Surrogate-model predictions

Q: What does estimated r2SCAN+rVV10 give for MAX-phase V₂GaC(101̄0) on a hexagonal AgCoO₂(101̄0) substrate (remark: this method failed a lab check: work of separation)?
A: The ideal work of separation is 2.51 J m-2.

Q: What does estimated r2SCAN+rVV10 give for tetragonal MoSi₂(001) on a cubic ZrB₁₂(100) substrate?
A: The ideal work of separation is 3.24 J m-2.